| compound | space group | method | intraband plasma frequency [eV] |
|---|---|---|---|
| RbBa$_{2}$Pt$_{8}$ | R3m | ML-DFT (r2SCAN) | 3.34 |
| YScTiIr$_{2}$ | I$\bar{4}$m2 | ML-DFT (r2SCAN) | 3.14 |
| Y$_{12}$Ni$_{6}$Sb | Im$\bar{3}$ | ML-DFT (r2SCAN) | 1.59 |
| CaY$_{2}$Al | P4/mmm | ML-DFT (r2SCAN) | 2.50 |
| Ce4Ga6CuNi | P-421m | ML-DFT (r2SCAN) | 1.63 |
| Ag$_{3}$Au$_{3}$In | R3 | ML-DFT (r2SCAN) | 6.89 |
| La$_{4}$BiSbTe$_{2}$ | P2/m | ML-r2SCAN+rVV10 | 3.66 |
| Y$_{2}$Co$_{5}$V$_{2}$ | R$\bar{3}$m | ML-DFT (r2SCAN) | 2.21 |